Estimates for ideal, clean interfaces

Formula  Theory  Remark  Ideal work of separation (W$_{sep}$) [J m-2]
NbAu$_2$(10-10) [P6/mmm] on top of Cu$_6$Sn$_5$(100) [C2/c]  estimated r2SCAN+rVV10  -  3.2
YSi$_2$(001) [I4$_1$/amd] on top of Ir$_2$Si(001) [Pnma]  estimated r2SCAN+rVV10  -  4.12
MnPt(001) [P4/mmm] on top of OsP$_2$(101) [Pnnm]  estimated r2SCAN+rVV10  this method failed a lab check: work of separation  3.46
P3221 SiO2(01-11) on Fm-3m RbCl(100)  estimated r2SCAN+rVV10  -  0.36
HfMo$_2$(110) [Fd-3m] on top of ZnTe(110) [F-43m]  estimated r2SCAN+rVV10  this method failed a lab check: work of separation  2.25
ThRh$_3$(110) [Pm-3m] on top of Ag(111) [Fm-3m]  estimated r2SCAN+rVV10  -  2.74
Ag(111) [Fm-3m] on top of TaAs(101) [I4$_1$md]  estimated r2SCAN+rVV10  -  1.84
CoSi(110) [P2$_1$3] on top of PbS(110) [Fm-3m]  estimated r2SCAN+rVV10  this method failed a lab check: work of separation  1.36
ZrN(100) [Fm-3m] on top of PtSn$_2$(111) [Fm-3m]  estimated r2SCAN+rVV10  -  1.35
R-3 BaSnF6(11-20) on I4/mmm Ca4P2O(001)  estimated r2SCAN+rVV10  -  0.51
Fm-3m VN(100) on Pm-3m MgAu(100)  estimated r2SCAN+rVV10  -  1.6
Im-3m W(111) on Pm-3m SrMg(111)  estimated r2SCAN+rVV10  -  2.73
FeNi(100) [P4/mmm] on top of BN(0001) [P6$_3$/mmc]  estimated r2SCAN+rVV10  this method failed a lab check: work of separation  0.37
Fd-3m LuRh2(100) on F-43m GaP(100)  estimated r2SCAN+rVV10  this method failed a lab check: work of separation  3.98
C(0001) [P6$_3$/mmc] on top of GeF$_2$(011) [P2$_1$2$_1$2$_1$]  estimated r2SCAN+rVV10  this method failed a lab check: work of separation  0.21
YSi(001) [Cmcm] on top of CaWO$_4$(101) [I4$_1$/a]  estimated r2SCAN+rVV10  this method failed a lab check: work of separation  0.9